Output of a DFT surrogate (not simulated directly):

At the ML-HSE06 hybrid DFT level, the (102) face of tetragonal Al6TeO12 (P4/mcc, No. 124) (from the bulk band edges) shows an ionization potential (IP) of 8.53 eV.
At the ML-r2SCAN meta-GGA level, tetragonal Zr2Ir2AlSb (I-42d, No. 122) shows an estimated E_gap of 1.07 eV.
According to ML-r2SCAN+rVV10, amorphous Nb70In17Zn13 oxide (remark: a learned potential made the glass) has a modulus of elasticity in tension of 77 GPa.
At the ML-r2SCAN meta-GGA level, orthorhombic La11Mg12Cu3P2Pd (Pmmm, No. 47) shows an intraband plasma frequency of 2.17 eV.